crystal & symmetry & functional & ideal PCE at 0.5 μm absorber thickness (direct transitions only) [%] \\
\hline
Mg2VS3(PS4) & Cm & ML-r2SCAN shifted to the HSE06 gap & 19.4 \\
ZnBi2O4 & Imma & ML-r2SCAN shifted to the HSE06 gap & 5.2 \\